Surrogate-model predictions

We ran ML-r2SCAN+rVV10 on the orthorhombic Co<sub>2</sub>Si(001)/orthorhombic K<sub>2</sub>PtS<sub>2</sub>(011) interface (remark: this method failed a lab check: work of separation) and found that its work per unit area to separate the interface into two free surfaces is 0.85 J m⁻².
We ran ML-r2SCAN+rVV10 on the trigonal Ta<sub>2</sub>C(01-11)/trigonal SnS<sub>2</sub>(0001) interface (remark: this method failed a lab check: work of separation) and found that its work per unit area to separate the interface into two free surfaces is 2.48 J m⁻².
We ran ML-r2SCAN+rVV10 on I41/amd Sn(110) on Cmc21 WP2(021) and found that its work per unit area to separate the interface into two free surfaces is 1.35 J m⁻².
When the orthorhombic NiSi(001)/cubic GaAs(110) interface is calculated with ML-r2SCAN+rVV10 (remark: this method failed a lab check: work of separation), the work per unit area to separate the interface into two free surfaces is 1.5 J m⁻².
We ran ML-r2SCAN+rVV10 on the tetragonal Cr<sub>5</sub>B<sub>3</sub>(112)/orthorhombic Cu<sub>2</sub>CdGeS<sub>4</sub>(010) interface (remark: this method failed a lab check: work of separation) and found that its work per unit area to separate the interface into two free surfaces is 2.75 J m⁻².
We ran ML-r2SCAN+rVV10 on the cubic ZrRu(110)/half-Heusler HoNiSb(110) interface (remark: this method failed a lab check: work of separation) and found that its work per unit area to separate the interface into two free surfaces is 3.15 J m⁻².
We ran ML-r2SCAN+rVV10 on the β-W(111)/bcc Mo(111) interface and found that its work per unit area to separate the interface into two free surfaces is 5.71 J m⁻².
We ran ML-r2SCAN+rVV10 on the tetragonal Mn<sub>2</sub>Au(001)/cubic Ir(110) interface and found that its work per unit area to separate the interface into two free surfaces is 5.08 J m⁻².
When Fm-3m Pd(110) on I41/a HfGeO4(001) is calculated with ML-r2SCAN+rVV10 (remark: this method failed a lab check: work of separation), the work per unit area to separate the interface into two free surfaces is 1.08 J m⁻².
We ran ML-r2SCAN+rVV10 on the rock-salt InTe(100)/rhombohedral MgTiO<sub>3</sub>(0001) interface (remark: this method failed a lab check: work of separation) and found that its work per unit area to separate the interface into two free surfaces is 0.58 J m⁻².
We ran ML-r2SCAN+rVV10 on Pm-3m YPt3(111) on C2/m As2Te3(100) (remark: this method failed a lab check: work of separation) and found that its work per unit area to separate the interface into two free surfaces is 1.68 J m⁻².
We ran ML-r2SCAN+rVV10 on the tetragonal TaMoN(001)/6H SiC(10-10) interface (remark: this method failed a lab check: work of separation) and found that its work per unit area to separate the interface into two free surfaces is 2.07 J m⁻².
When I4/mmm ZrH2(101) on P63/mmc NiSb(10-11) is calculated with ML-r2SCAN+rVV10, the work per unit area to separate the interface into two free surfaces is 2.21 J m⁻².
We ran ML-r2SCAN+rVV10 on the L12 VRh<sub>3</sub>(110)/cubic LaMg<sub>2</sub>(110) interface and found that its work per unit area to separate the interface into two free surfaces is 3.97 J m⁻².
We ran ML-r2SCAN+rVV10 on Pm-3m SrTl(110) on Pnnm FeSe2(010) (remark: this method failed a lab check: work of separation) and found that its work per unit area to separate the interface into two free surfaces is 1.34 J m⁻².
We ran ML-r2SCAN+rVV10 on the trigonal TiTe<sub>2</sub>(0001)/MAX-phase Ti<sub>2</sub>AlN(0001) interface and found that its work per unit area to separate the interface into two free surfaces is 2.19 J m⁻².